Output of a DFT surrogate for known or invented materials (not simulated directly)

[ML-r2SCAN shifted to the HSE06 gap] trigonal SnTiSiO6 in P312: refractive index nc at 589 nm = 2.10
[ML-r2SCAN+rVV10 and r2SCAN] cubic Mg3CdSe4 in P-43m: polaron binding energy E_pol (electron) = 25 meV
[ML-r2SCAN+rVV10] amorphous Zr37Nb31Si27Co5 oxide (remark: a learned potential made the glass): mean bond distance = 1.964 Å
[ML-r2SCAN] tetragonal CrIn2Rh in P4/mmm: transport spin polarization Pt = 1 %
[ML-r2SCAN] TaIr8 in I4/mmm: average volume per atom = 14.5 Å³/atom
[ML-r2SCAN+rVV10] monoclinic Sr2SnSe4 in C2/m: elastic constant C66 = 18.0 GPa
[ML-r2SCAN] cubic Ca2Zr9Ni6Ge2 in P-43m: reflectance trough wavelength = 511 nm
[ML-r2SCAN shifted to the HSE06 gap] hexagonal Cs3NbH8 in P63mc: Abbe's number = 20.2